| Formula | Space group | Case | Theory | Remark | Result |
|---|---|---|---|---|---|
| Sc2Pd2Au3O | P-1 | neutral O vacancy, O-rich | ML-DFT (r2SCAN) | - | formation energy E_f 4.95 eV |
| LiO2Te | Cm | - | ML-r2SCAN+rVV10 | - | formation energy per atom -1.44 eV atom⁻¹ |
| AcAlS3 | Pnma | neutral Al vacancy (V_Al), Al-rich | ML-r2SCAN+rVV10 | - | formation energy E_f 5.89 eV |
| GeScZn | P63/mmc | (10-10) surface plane | ML-DFT (r2SCAN) | - | γ_surf 1.44 J/m2 |
| amorphous AsSbTeSe (atomic ratio As:Sb:Te:Se = 66:8:16:10) | - | - | ML-r2SCAN+rVV10 | a learned potential made the glass | tensile modulus 24.5 GPa |
| Ge2Mn7Rb | Cmcm | (021) surface plane | ML-DFT (r2SCAN) | - | γ_surf 0.85 J/m2 |
| MgS | Fm-3m | interstitial S | ML-DD-RSH-CAM | further charges may be stable | E(+/0) - E_VBM 0.98 eV |
| AcAl4N7ZnZr | P21 | - | ML-DFT (r2SCAN) | without LO-TO splitting | maximum zone-center phonon frequency (no LO-TO splitting) 807 cm^-1 |